Machine-learning estimates for real and hypothetical materials

compound, symmetry, method, remark, minimum lattice thermal conductivity [W/(m K)]
Au4Br12Cu3F3K, P1, ML-r²SCAN+rVV10, -, 0.26
Ba4Ca6Ce10Co10B2C3, C2/m, ML-r²SCAN, "probably metallic, and in good metals electrons carry most of the heat", 0.41
KMgMn4Mo3O14, P6_3mc, ML-r²SCAN+U, -, 1.2
Au5Ba4Mg, Pm-3m, ML-r²SCAN, "probably metallic, and in good metals electrons carry most of the heat", 0.30
Cd4Te5Zn, R3m, ML-r²SCAN+rVV10, -, 0.35
La4Co3Ge8, Pmm2, ML-r²SCAN, "probably metallic, and in good metals electrons carry most of the heat", 0.74
Ca2CoSi3, Cm, ML-r²SCAN, "probably metallic, and in good metals electrons carry most of the heat", 1.1
Ni2Sc2Si3Sn10, F-43m, ML-r²SCAN, "probably metallic, and in good metals electrons carry most of the heat", 0.56